# Values estimated by a neural network (not calculations)

Q: What does ML-r2SCAN+rVV10 give for a film of F-43m AlSb(110) on Fm-3m BaTe(100) (remark: this method failed a lab check)?
A: The ideal work of separation (W_sep) is 0.35 J/m².